Output of a DFT surrogate for possibly hypothetical materials (not calculations)

We ran ML-r2SCAN+rVV10 on orthorhombic ZrSi(111) on top of orthorhombic Zn2SnO4(101) [spinel (111)] (remark: this method failed a lab check) and found that its work of separation is 1.8 J/m².